Crystal & Functional & Remark & Interfacial work of separation [J/m²] \\
\hline
Im-3m Li(110) on P43212 ZnP2(001) & ML-r²SCAN+rVV10 & this method failed a lab check & 1.32 \\
Cu2ZnGeSe4 (001)/Sn (100) interface & ML-r²SCAN+rVV10 & this method failed a lab check & 0.70 \\
P6/mmm LaCu2(0001) on P63/mmc MoSe2(0001) & ML-r²SCAN+rVV10 & this method failed a lab check & 1.15 \\
NiAl (110)/Ba4As2O (110) interface & ML-r²SCAN+rVV10 & this method failed a lab check & 0.84 \\
ZnGa2O4 (111)/Ca4Bi2O (001) interface & ML-r²SCAN+rVV10 & this method failed a lab check & 2.15 \\
Ti2Se (010)/BAs (110) interface & ML-r²SCAN+rVV10 & this method failed a lab check & 2.56 \\
Fm-3m Ir(111) on Fd-3m TiW(111) [bcc (111)] & ML-r²SCAN+rVV10 & this method failed a lab check & 5.88 \\
P4/nmm PbClF(001) on Fddd TiSi2(001) & ML-r²SCAN+rVV10 & this method failed a lab check & 0.73 \\
Re (0001)/Hf (0001) interface & ML-r²SCAN+rVV10 & this method failed a lab check & 5.21 \\
P-3m1 MgBr2(0001) on P63mc Al4SiC4(10-10) & ML-r²SCAN+rVV10 & this method failed a lab check & 0.24 \\
NbGa3 (001)/K2Te (110) interface, lattice match 2 & ML-r²SCAN+rVV10 & this method failed a lab check & 0.70 \\
ZrSi (001)/InSe (0001) (P-6m2) interface & ML-r²SCAN+rVV10 & this method failed a lab check & 0.66 \\